Rough figures, taken from calculations and perturbed at random

crystal & space group & case & method & remark & result \\
\hline
α-Al$_2$O$_3$ & - & Y$_{Al}$–Ga$_{Al}$ center & approximate hybrid DFT (HSE06) & - & association energy for (Ga$_{Al}$-Y$_{Al}$)[+] from Ga$_{Al}$[0] + Y$_{Al}$[+] (energy cost of separating the pair) 0.01 eV \\
MgO & - & N$_{O}$–Ga$_{Mg}$ center & approximate hybrid DFT (HSE06) & - & association energy for (Ga$_{Mg}$-N$_{O}$)[2-] from Ga$_{Mg}$[-] + N$_{O}$[-] (energy cost of separating the pair) -0.37 eV \\
Si & - & H$_{i}$–Se$_{Si}$ center & approximate hybrid DFT (HSE06) & - & association energy for (Se$_{Si}$-H$_{i}$)[+] from Se$_{Si}$[0] + H$_{i}$[+] (energy cost of separating the pair) 1.82 eV \\
α-quartz SiO2 & P3221 & Sn on Si's site next to interstitial F & approximate hybrid DFT (HSE06) & Sn_Si–F_i can rearrange into a lower defect; F_i can rearrange into a lower defect & association energy for n-type limit, E$_F$ = E$_c$ (energy cost of separating the pair) -0.8 eV \\
monoclinic ordered Hf$_{0.5}$Zr$_{0.5}$O$_2$ & Pc, No. 7 & Vac$_{O}$–Sr$_{Hf}$ center, ordered alloy structure & approximate hybrid DFT (HSE06) & the host may rearrange around Sr_Hf–v_O(+2) & association energy for (Sr$_{Hf}$-Vac$_{O}$)[2+] from Sr$_{Hf}$[0] + Vac$_{O}$[2+] (energy cost of separating the pair) 1.02 eV \\
2H-WSe$_2$ & - & O$_{Se}$–Nb$_{W}$ center & approximate hybrid DFT (HSE06) & - & association energy for neutral pair from neutral constituents (energy cost of separating the pair) 0.08 eV \\
β-Si$_3$N$_4$ & - & O$_{i}$–B$_{Si}$ center & approximate hybrid DFT (HSE06) & B_Si–O_i(0) can rearrange into a lower defect; B_Si–O_i can rearrange into a lower defect & association energy for (B$_{Si}$-O$_{i}$)[0] from B$_{Si}$[0] + O$_{i}$[0] (energy cost of separating the pair) 1.04 eV \\
hafnon (HfSiO$_4$) & - & Si$_{Hf}$–La$_{Hf}$ center & approximate hybrid DFT (HSE06) & - & association energy for neutral pair from neutral constituents (energy cost of separating the pair) 1.38 eV \\
ferroelectric orthorhombic HfO$_2$ & - & N$_{O}$–N$_{O}$ center & approximate hybrid DFT (HSE06) & - & association energy for (N$_{O}$-N$_{O}$)[2-] from N$_{O}$[-] + N$_{O}$[-] (energy cost of separating the pair) -0.35 eV \\
ZrSiO4 & I41/amd & Al on Si's site next to interstitial H & approximate hybrid DFT (HSE06) & - & association energy for (Al$_{Si}$-H$_{i}$)[2-] from Al$_{Si}$[-] + H$_{i}$[-] (energy cost of separating the pair) 0.31 eV \\
Ge & - & F$_{i}$–Vac$_{Ge}$ center & approximate hybrid DFT (HSE06) & - & association energy for E$_F$ = E$_v$ + E$_g$/2 (energy cost of separating the pair) 1.39 eV \\
ZnO & - & F$_{O}$–Cu$_{Zn}$ center & approximate hybrid DFT (HSE06) & - & association energy for (Cu$_{Zn}$-F$_{O}$)[+] from Cu$_{Zn}$[0] + F$_{O}$[+] (energy cost of separating the pair) 0.79 eV \\